Estimated by a model fitted to DFT

- Al(111)/V-terminated V3Si(111) stack: estimated r²SCAN+rVV10 (remark: this method has passed no lab check, and failed one on pairs that react) interface separation energy 3.4 J/m2
- Pm-3m PrCd(110) on P-3m1 Co2AlSi2(01-11): estimated r²SCAN+rVV10 work of separation per unit area 2.6 J/m2
- LaCuO3(10-14) on top of Er2O2Se(01-11): estimated r²SCAN+rVV10 (remark: this method failed a lab check: work of separation) work of separation per unit area 1.2 J/m2
- Sr(001)/VC(110) stack: estimated r²SCAN+rVV10 (remark: this method has passed no lab check, and failed one on pairs that react) interface separation energy 2.5 J/m2
- Re(0001) on Ti-ended Ti3AlC2(0001) (312 MAX structure): estimated r²SCAN+rVV10 (remark: this method has passed no lab check, and failed one on pairs that react) interface separation energy 5.2 J/m2
- LaTaO4(100) on top of orthorhombic CaSnO3(001): estimated r²SCAN+rVV10 work of separation per unit area 1.5 J/m2
- V3B2(201) on top of CaZrO3(100): estimated r²SCAN+rVV10 (remark: this method failed a lab check: work of separation) work of separation per unit area 2.6 J/m2
- Fm-3m TaN(100) on I41md TaAs(103): estimated r²SCAN+rVV10 work of separation per unit area 2.1 J/m2